Estimates for ideal, clean interfaces

CoPt(100) grown on BaAg$_{2}$(121) / ML-r²SCAN+rVV10 / work of interfacial separation: 2.4 J m-2